Approximate values from a learned model for real and hypothetical materials

According to ML-r2SCAN+U+rVV10, a (010)-oriented surface of monoclinic In4H6Fe2O6 (#14) has a predicted forbidden gap width at the crystal surface of 1.27 eV.
At the ML-r2SCAN+rVV10 level, orthorhombic AgSe3Cl (#53) (300 K) shows a lattice component of thermal diffusivity of 0.358 mm²/s.
According to ML-DFT (r2SCAN), tetragonal Sr2Ni3CuSn4 (#115) has a Fermi-level density of states g(EF) in the presence of SOC of 0.515 per eV per atom.
At the ML-r2SCAN and r2SCAN+rVV10 level, BaTiVS5 (Pnma) shows a wavenumber of the highest-lying longitudinal polar phonon of 506 1/cm.
At the ML-DFT (r2SCAN) level, triclinic K4Nd6Ga10Br2O25 (#2) shows a phonon contribution to the Helmholtz free energy (T = 100 K) of 55.8 meV/atom.
According to ML-r2SCAN+U, monoclinic ScZn2Ti3O8 (#12) has a single-crystal elastic constant C33 of 273 GPa.
According to ML-DFT (r2SCAN), orthorhombic SrAsS (#24) has an absolute value of the hydrostatic piezoelectric modulus dh of 0.32 pC/N.
According to ML-r2SCAN+rVV10 and r2SCAN, orthorhombic TiSiSe4 (#38) has a maximum longitudinal g coefficient of 55 mV m/N.
According to ML-r2SCAN+rVV10, rhombohedral Cu3Hg4S (#166) has a volume per atom of 18.9 Å³/atom.
According to ML-r2SCAN+rVV10, Pm-3m CuAu3(110) on R-3m CaCN2(01-12) has an interface dipole (ID) of 1.54 eV.
According to ML-DFT (r2SCAN), monoclinic NaCrTiO4 (#6) has an electron effective mass mn* (density of states) of 3.9 m_0.
According to ML-DFT (r2SCAN), GeCr2S4 (C2/m) has a volume per atom of 18.4 Å³/atom.